Formula & Symmetry & Case & Method & Remark & Result \\
\hline
trigonal palladium carbide (Pd$_3$C$_2$) & P$\bar{3}$1m & - & ML-r²SCAN & - & Drude plasma energy ħΩ_p 4.71 eV \\
diamond (111) covered by ZrC & - & - & ML-r²SCAN & - & interface energy E$_{int}$ 3.56 J/m2 \\
crystalline Hf$_3$Ta/a-ZrO$_2$ stack & - & - & ML-r²SCAN & a learned potential made the glass; this method failed a lab check & Φ$_m$,eff 3.58 eV \\
rhombohedral magnesium iridium silicide (Mg$_2$Ir$_5$Si$_3$) & R3 & - & ML-r²SCAN & - & K$_0$ 200 GPa \\
tetragonal LiCrSiO$_4$ & P4$_1$22 & - & ML-HSE & - & predicted bandgap 5.40 eV \\
HfSe3 & P21/m & P on Se's site & ML-r2SCAN+rVV10 with HSE06 band edges & further charges may be stable & (+/0) thermodynamic transition level above the valence band edge 0.08 eV \\
bcc Nb (110)/half-Heusler HoAuSn (110) contact, fit 2 & - & - & ML-r2SCAN+rVV10 with HSE06 band edges & this method failed a lab check; 4f levels left out & electron barrier height 0.10 eV \\
Nb (110)/C-terminated MoC (0001) interface & - & - & ML-r2SCAN+rVV10 & this method failed a lab check & work of separation (WoS) 6.59 J/m2 \\
iron in silver at 850 K & - & - & ML-r²SCAN & - & grain boundary segregation free energy -0.10 eV \\
Zr4B3OsAuC3 & R3m & - & ML-r²SCAN & - & modulus of elasticity in shear 133 GPa \\
rhombohedral ordered Ba$_{0.75}$Ca$_{0.25}$HfN$_2$ & R3 & - & ML-HSE & - & predicted bandgap 1.91 eV \\
Lu2CuNiO5 & Pmc21 & - & ML-HSE & - & predicted bandgap 2.80 eV \\